Values estimated by a neural network (not calculations):

ML-r²SCAN run on non-crystalline As26Te51Se23 (remark: a learned potential made the glass) finished: static dielectric constant = 23
ML-r²SCAN+rVV10 run on C13H14Cl2CoS2 (Imm2) (remark: without LO-TO splitting) finished: top optical phonon = 3264 cm⁻¹